Estimated by a model fitted to DFT

compound  space group  system  functional  remark  thermodynamic charge transition level (+2/+1) from the valence band [eV]
monoclinic HfO2  P21/c  Mo at a site normally held by Hf adjacent to the Na-on-Hf substitution  ML-predicted HSE06  shallow levels aren't counted  0.44